Surrogate-model predictions (not first-principles results).

Formula; Method; Remark; Static dielectric constant
amorphous Te63Se14Ga15Bi8 oxide; ML-DFT-r2SCAN; a learned potential made the glass; 18.2
a-Ga7As48Te45; ML-DFT-r2SCAN; a learned potential made the glass; 22.6
amorphous 58Y2O3·42Sc2O3; ML-DFT-r2SCAN; a learned potential made the glass; 19.2
a-Si65N22H13 (mass density 2.243 g cm⁻³); ML-DFT-r2SCAN; a learned potential made the glass; 12.4
amorphous 65.8SiO2·21.5Ta2O5·12.8Nb2O5; ML-DFT-r2SCAN; a learned potential made the glass; 9.3
amorphous Zn65Ga27Ta8 oxide; ML-DFT-r2SCAN; a learned potential made the glass; 13.4
a-Sb29Te16S55; ML-DFT-r2SCAN; a learned potential made the glass; 23.2
amorphous P35In20S31Te14; ML-DFT-r2SCAN; a learned potential made the glass; 18.3
a-Ge56Te28O16; ML-DFT-r2SCAN; a learned potential made the glass; 26.1
amorphous 56Ta2O5·25Al2O3·19B2O3; ML-DFT-r2SCAN; a learned potential made the glass; 11.9
amorphous 86.4SiO2·9.7B2O3·4Al2O3; ML-DFT-r2SCAN; a learned potential made the glass; 3.82
a-Y30As25Te45; ML-DFT-r2SCAN; a learned potential made the glass; 21.4
a-Ge29As19Te52; ML-DFT-r2SCAN; a learned potential made the glass; 22.9
a-Ta26In25S49; ML-DFT-r2SCAN; a learned potential made the glass; 21.6
amorphous Sb27S59Te14; ML-DFT-r2SCAN; a learned potential made the glass; 20.8
amorphous Al60In24B16 oxide; ML-DFT-r2SCAN; a learned potential made the glass; 9.5